Estimated by a model fitted to DFT

At the ML-predicted r²SCAN+rVV10 level, Immm Nb3B4(101) on Pnma BaH2(011) (remark: this method failed a lab check: work of separation) shows a work of separation W<sub>sep</sub> of 1.76 J/m2.
According to ML-predicted r²SCAN+rVV10, P6/mmm MgB2(10-10) on Pm-3m Pd3Sn(100) has a work of separation W<sub>sep</sub> of 3.7 J/m2.